# Estimates from a network trained on simulations for possibly hypothetical materials

ML-r²SCAN+rVV10 run on Zr2(CN2)N2 (P21/c), (10-2) surface finished: E_surf = 1.17 J m⁻²
ML-r²SCAN+rVV10 run on YAlS₃ (Pnma), (001)-oriented surface finished: E_surf = 0.82 J m⁻²
ML-DFT (r2SCAN) run on CrCu₃ (Pm3̄m), (110)-oriented surface finished: E_surf = 1.86 J m⁻²
ML-r²SCAN+rVV10 run on Sc₂Ba₂S₅ (P3m1), (0001)-oriented surface finished: E_surf = 0.43 J m⁻²
ML-DFT (r2SCAN) run on Mg₆Cd₇GaO₇S₇ (R3), (101̄4)-oriented surface finished: E_surf = 0.68 J m⁻²
ML-r²SCAN+rVV10 run on K₂CdGeSe₄ (Pca2₁), (110)-oriented surface finished: E_surf = 0.33 J m⁻²
ML-DFT (r2SCAN) run on Sc₂CuF₃ (Pmm2), (120)-oriented surface finished: E_surf = 0.49 J m⁻²
ML-DFT (r2SCAN) run on PtAu₂Si (Pnma), (102)-oriented surface finished: E_surf = 0.99 J m⁻²